Learned estimates of DFT results for real and hypothetical materials

Compound & Functional & Remark & Young's modulus E [GPa] \\
\hline
a-Al$_2$O$_3$–In$_2$O$_3$–SiO$_2$ (48.7 mol% Al$_2$O$_3$, 25.2 mol% In$_2$O$_3$, 26.1 mol% SiO$_2$) & ML-r²SCAN+rVV10 & a learned potential made the glass & 121 \\
a-Y$_2$O$_3$–ZnO–SiO$_2$ (31.6 mol% Y$_2$O$_3$, 63.2 mol% ZnO, 5.3 mol% SiO$_2$) & ML-r²SCAN+rVV10 & a learned potential made the glass & 99 \\
a-Fe$_{11}$As$_{29}$Se$_{60}$ (at.%) & ML-r²SCAN+rVV10 & a learned potential made the glass & 18 \\
Ti$_{62}$Zr$_{19}$Al$_{19}$ metallic glass (at.%) & ML-DFT (r2SCAN) & a learned potential made the glass; the modulus is about 15% above a fully relaxed glass's & 97 \\
a-MgO–Al$_2$O$_3$–SiO$_2$ (56.4 mol% MgO, 22.7 mol% Al$_2$O$_3$, 20.9 mol% SiO$_2$) & ML-r²SCAN+rVV10 & a learned potential made the glass & 121 \\
a-Ge$_{40}$Te$_{45}$S$_{15}$ (at.%) & ML-r²SCAN+rVV10 & a learned potential made the glass & 25 \\
Nb$_{61}$B$_{39}$ metallic glass (at.%) & ML-r²SCAN+rVV10 & a learned potential made the glass & 216 \\
amorphous Co91Y9 & ML-DFT (r2SCAN) & a learned potential made the glass; the modulus is about 15% above a fully relaxed glass's & 129 \\
a-Si$_{52}$C$_{20}$O$_8$H$_{20}$ (at.%, mass density 1.880 g cm⁻³) & ML-r²SCAN+rVV10 & a learned potential made the glass & 68 \\
amorphous Hf55Ti34La11 oxynitride with 43% N & ML-r²SCAN+rVV10 & a learned potential made the glass & 146 \\
amorphous W66Sn27Hf7 & ML-DFT (r2SCAN) & a learned potential made the glass; the modulus is about 15% above a fully relaxed glass's & 133 \\
a-In$_{10}$Se$_{80}$Ti$_{10}$ & ML-r²SCAN+rVV10 & a learned potential made the glass & 20 \\
a-Y$_2$O$_3$–SrO (80.2 mol% Y$_2$O$_3$, 19.8 mol% SrO) & ML-r²SCAN+rVV10 & a learned potential made the glass & 101 \\
a-HfO$_2$–Lu$_2$O$_3$–Al$_2$O$_3$ (88.9 mol% HfO$_2$, 8.9 mol% Lu$_2$O$_3$, 2.2 mol% Al$_2$O$_3$) & ML-r²SCAN+rVV10 & a learned potential made the glass & 146 \\
amorphous Zr48Hf26Ta26 oxide & ML-r²SCAN+rVV10 & a learned potential made the glass & 129 \\
amorphous W78Al18Bi4 & ML-DFT (r2SCAN) & a learned potential made the glass; the modulus is about 15% above a fully relaxed glass's & 195 \\
amorphous Ge10Se37Ti30S23 & ML-r²SCAN+rVV10 & a learned potential made the glass & 42 \\
a-Ta$_2$O$_5$–TiO$_2$–Ga$_2$O$_3$ (83.2 mol% Ta$_2$O$_5$, 13.1 mol% TiO$_2$, 3.7 mol% Ga$_2$O$_3$) & ML-r²SCAN+rVV10 & a learned potential made the glass & 91 \\
a-MgO–SiO$_2$–ZnO (54 mol% MgO, 34 mol% SiO$_2$, 12 mol% ZnO) & ML-r²SCAN+rVV10 & a learned potential made the glass & 104 \\
amorphous Nb89B11 oxide & ML-r²SCAN+rVV10 & a learned potential made the glass & 62 \\
amorphous Co80Nb12P8 & ML-DFT (r2SCAN) & a learned potential made the glass; the modulus is about 15% above a fully relaxed glass's & 161 \\
a-MgO–GeO$_2$–B$_2$O$_3$ (81.5 mol% MgO, 12.7 mol% GeO$_2$, 5.8 mol% B$_2$O$_3$) & ML-r²SCAN+rVV10 & a learned potential made the glass & 115 \\
a-B$_{14}$C$_{54}$N$_{11}$Si$_{21}$ (mass density 2.914 g cm⁻³) & ML-r²SCAN+rVV10 & a learned potential made the glass & 332 \\
Mg$_{87}$Zr$_{13}$ metallic glass (at.%) & ML-DFT (r2SCAN) & a learned potential made the glass; the modulus is about 15% above a fully relaxed glass's & 45 \\